Estimates for ideal, clean interfaces

[ML-estimated r2SCAN+rVV10] CrB4 (001) [Pnnm]/Ir (110) [Fm-3m] junction: work of separation = 4.87 J/m²
[ML-estimated r2SCAN+rVV10] ZrGe (110) [Pnma]/NdGaO3 (001) [Pnma] junction (remark: this method failed a lab check: work of separation): work of separation = 1.98 J/m²
[ML-estimated r2SCAN+rVV10] I4/mmm Ba2ZrO4(001) on Cmcm BaZnOS(010): work of separation = 0.4 J/m²
[ML-estimated r2SCAN+rVV10] PdCu3 (110) [Pm-3m]/Rb2PtS2 (013) [Immm] junction (remark: this method failed a lab check: work of separation): work of separation = 1.38 J/m²
[ML-estimated r2SCAN+rVV10] PdCu3 (100) [Pm-3m]/SiO2 (001) [P4_12_12] junction (remark: this method failed a lab check: work of separation): work of separation = 1.69 J/m²
[ML-estimated r2SCAN+rVV10] Cmcm CrB(010) on P63/mmc MoSe2(0001) (remark: this method failed a lab check: work of separation): work of separation = 1.92 J/m²
[ML-estimated r2SCAN+rVV10] ScS (100) [Fm-3m]/IrAs3 (100) [Im-3] junction (remark: this method failed a lab check: work of separation): work of separation = 1.51 J/m²
[ML-estimated r2SCAN+rVV10] Os(0001) on Ti5Si3(10−10) (Mn5Si3 structure) (remark: this method has passed no lab check, and failed one on pairs that react): work of separation = 5.52 J/m²
[ML-estimated r2SCAN+rVV10] Pm-3m VRh3(100) on Immm K2PtS2(011) (remark: this method failed a lab check: work of separation): work of separation = 1.32 J/m²
[ML-estimated r2SCAN+rVV10] Os (0001) [P6_3/mmc]/KAgO (101) [I4/mmm] junction (remark: this method failed a lab check: work of separation): work of separation = 1.62 J/m²
[ML-estimated r2SCAN+rVV10] Pt3Si (110) [C2/m]/NbTe4 (100) [P4/mcc] junction: work of separation = 1.35 J/m²
[ML-estimated r2SCAN+rVV10] Nb3B2 (100) [P4/mbm]/Ti2O (01-11) [P-3m1] junction: work of separation = 3.7 J/m²